# Learned estimates of DFT results for real and hypothetical materials

We ran ML-HSE06 on Se on Be's site in MgBe7Se8 (F-43m) (remark: further charges may be stable) and found that its transition level ε(0/+) measured from the VBM is 0.79 eV. We ran ML-HSE06 on Co_Te in K2TeO3 (P-3, No. 147) (remark: further charges may be stable) and found that its transition level ε(0/+) measured from the VBM is 0.79 eV.